- Fe(110) on Li-ended LiAlO2(101) (γ-LiAlO2 structure): ML-r²SCAN+rVV10 with HSE06 band edges electron barrier 2.2 eV
- orthorhombic Pr2Pd2Cu in Cmce, (010) slab: ML-r²SCAN surface energy 1.0 J/m2
- Ca2CuAl in Amm2, (001) surface: ML-r²SCAN work function 2.5 eV
- Ta (111) contact to GaSe monolayer: ML-r²SCAN+rVV10 with HSE06 band edges (remark: this method failed a lab check) electron barrier 1.8 eV
- Ca on top of AlP (001): ML-r²SCAN interface energy -1.8 J/m²
- monoclinic Sr2CaAl2P4 in C2/m, antisite Ca on the Sr sublattice, at the defect's most favorable μ limit: ML-r²SCAN+rVV10 with HSE06 band edges (remark: further charges may be stable) formation energy with Fermi level in mid gap 0.2 eV
- rhombohedral Rb4CdNi3F12 in R-3m: ML-r²SCAN+U bulk modulus 64 GPa
- monoclinic NiCu2F4 in P2_1/m: ML-r²SCAN+rVV10 energy of formation -1.6 eV/atom
- trigonal Sr2ZnPt4In3 in P3: ML-r²SCAN energy of formation -0.8 eV/atom
- a-Hf0.54Al0.32Ta0.14O1.91: ML-r²SCAN+rVV10 (remark: a learned potential made the glass) Young's modulus 145 GPa
- orthorhombic EuPtTiTe5 in Cmmm, (131) slab: ML-r²SCAN surface energy 0.3 J/m2
- orthorhombic Li13As2P2Br3N10 in Cmcm: ML-HSE06 estimated band gap 3.6 eV
- monoclinic Y2Mn2B2WO10 in P2_1/c: ML-r²SCAN+U (remark: without LO-TO splitting) top optical phonon 1206 cm-1
- Sb9C2O4 in P-3c1, (01-11) surface: ML-r²SCAN surface energy 0.2 J/m2
- IrTe2 on top of BeTe (110): ML-r²SCAN interface energy 0.8 J/m²
- cubic HfO2 (111) covered by tetragonal ZnGa2S4 (100): ML-r²SCAN+rVV10 with HSE06 band edges valence offset (film less substrate) 0.3 eV